Surrogate-model predictions for known or invented materials (not calculations)

compound & space group & functional & ρ(300 K) [μΩ·cm] \\
\hline
Ti19Co3Si2Te2Se12 & Amm2, No. 38 & ML-r2SCAN & 140 \\
YPt5Ga2 & I4/mmm, No. 139 & ML-PBEsol + spin-orbit coupling & 17.4 \\
MgCu4NiGe2P6 & Imm2, No. 44 & ML-r2SCAN & 45.3 \\
Si3P5 & P4/mmm, No. 123 & ML-PBEsol & 15.8 \\
NdPt2Ge & I4/mcm, No. 140 & ML-r2SCAN & 92 \\
ZrSnIr & P4/nmm, No. 129 & ML-r2SCAN & 53 \\
Hf3GeN & Cmcm, No. 63 & ML-r2SCAN & 34.3 \\
La2Al2Sn & Cmcm, No. 63 & ML-r2SCAN & 61 \\
Co23Cu6 & Fm-3m, No. 225 & ML-PBEsol & 5.6 \\
BaNi2Ti & Pmmn, No. 59 & ML-r2SCAN & 37.6 \\
HfSc3Ga6AgPd17Rh2 & Amm2 & ML-r2SCAN & 26.4 \\
HfMg3Ir12 & R-3m, No. 166 & ML-PBEsol + spin-orbit coupling & 64 \\
Y4Ge3TeIrS2 & I4/mmm, No. 139 & ML-r2SCAN & 42.4 \\
V5SiSb3 & P63/mcm & ML-PBEsol + spin-orbit coupling & 122 \\
In3Te2 & R-3m, No. 166 & ML-PBEsol & 27.3 \\
LiGa2Al2 & Amm2 & ML-r2SCAN & 9.4 \\